Machine-learning estimates for known or invented materials (not calculations):

Calculations on ScAg<sub>3</sub>Ga [Pmmn] with ML-r2SCAN yield a wavelength (dip in reflectance) of 452 nm.

With ML-r2SCAN, we obtain for La<sub>3</sub>YCu<sub>4</sub>Ag<sub>4</sub> [F222] a wavelength (dip in reflectance) of 447 nm.

With ML-r2SCAN, we obtain for Zr<sub>6</sub>NbZn<sub>5</sub> [Immm] a wavelength (dip in reflectance) of 510 nm.

Calculations on Ca<sub>5</sub>MgZn<sub>15</sub>Cu<sub>3</sub>Pt<sub>3</sub> [Cm] with ML-r2SCAN yield a wavelength (dip in reflectance) of 462 nm.

Calculations on Ti<sub>4</sub>MnNb<sub>2</sub>VZn<sub>3</sub> [Pmm2] with ML-r2SCAN yield a wavelength (dip in reflectance) of 454 nm.

With ML-r2SCAN, we obtain for Ba<sub>2</sub>Ni<sub>4</sub>SbAs<sub>3</sub> [P-4m2] a wavelength (dip in reflectance) of 485 nm.

Calculations on HfAsSe [P4/nmm] with ML-r2SCAN yield a wavelength (dip in reflectance) of 508 nm.

With ML-r2SCAN, we obtain for SrIIn [Pnma] a wavelength (dip in reflectance) of 459 nm.

With ML-r2SCAN, we obtain for Mg<sub>6</sub>Ir<sub>5</sub> [Immm] a wavelength (dip in reflectance) of 517 nm.

Calculations on Mg<sub>4</sub>Zr<sub>4</sub>Ga<sub>8</sub>Fe<sub>7</sub>Se [P-3] with ML-r2SCAN yield a wavelength (dip in reflectance) of 483 nm.

With ML-r2SCAN, we obtain for CaLaPd<sub>4</sub>Sn<sub>2</sub> [P-6m2] a wavelength (dip in reflectance) of 499 nm.

Calculations on Y3SnB [Cmmm] with ML-r2SCAN yield a wavelength (dip in reflectance) of 491 nm.

Calculations on AuGaGe [P6<sub>3</sub>mc] with ML-r2SCAN yield a wavelength (dip in reflectance) of 639 nm.

Calculations on Ni2Ru [Immm] with ML-r2SCAN yield a wavelength (dip in reflectance) of 520 nm.

Calculations on BaCu<sub>2</sub>P<sub>2</sub> [I4/mmm] with ML-r2SCAN yield a wavelength (dip in reflectance) of 470 nm.

Calculations on TiNiSn [Amm2] with ML-r2SCAN yield a wavelength (dip in reflectance) of 493 nm.

With ML-r2SCAN+rVV10, we obtain for In3NbS6 [R-3m] a wavelength (dip in reflectance) of 617 nm.

With ML-r2SCAN, we obtain for Ba<sub>2</sub>AgNiN<sub>2</sub> [Pmmm] a wavelength (dip in reflectance) of 538 nm.

Calculations on Nb<sub>3</sub>Fe<sub>3</sub>Rh<sub>2</sub> [Pmmm] with ML-r2SCAN yield a wavelength (dip in reflectance) of 453 nm.

With ML-r2SCAN, we obtain for Zn<sub>3</sub>Cu<sub>2</sub>Ga<sub>8</sub> [Cmmm] a wavelength (dip in reflectance) of 623 nm.

Calculations on Ba<sub>2</sub>Ag<sub>3</sub>Pt<sub>4</sub>Cu [P-4m2] with ML-r2SCAN yield a wavelength (dip in reflectance) of 492 nm.

Calculations on NaIr<sub>13</sub> [Fm-3c] with ML-r2SCAN yield a wavelength (dip in reflectance) of 543 nm.

Calculations on La2Ru3Zn [Fmmm] with ML-r2SCAN yield a wavelength (dip in reflectance) of 490 nm.

With ML-r2SCAN, we obtain for Ca<sub>3</sub>Cu<sub>2</sub>Hg<sub>2</sub> [Immm] a wavelength (dip in reflectance) of 536 nm.

With ML-r2SCAN, we obtain for CsFe<sub>2</sub>P<sub>4</sub> [Fddd] a wavelength (dip in reflectance) of 527 nm.

Calculations on CaZnSn2 [Cmcm] with ML-r2SCAN yield a wavelength (dip in reflectance) of 526 nm.

With ML-r2SCAN, we obtain for Cu<sub>2</sub>MgY [Pmmn] a wavelength (dip in reflectance) of 430 nm.

Calculations on Sr<sub>2</sub>Pd<sub>3</sub>CuSb<sub>4</sub> [P-4m2] with ML-r2SCAN yield a wavelength (dip in reflectance) of 514 nm.

With ML-r2SCAN, we obtain for RhPdPtCu [P4mm] a wavelength (dip in reflectance) of 465 nm.

With ML-r2SCAN, we obtain for V3Hf13 [P2/m] a wavelength (dip in reflectance) of 537 nm.

With ML-r2SCAN, we obtain for CaYCo2As2Pd [P4/mmm] a wavelength (dip in reflectance) of 472 nm.

Calculations on Y6CuO3Se2 [C2/m] with ML-r2SCAN+rVV10 yield a wavelength (dip in reflectance) of 423 nm.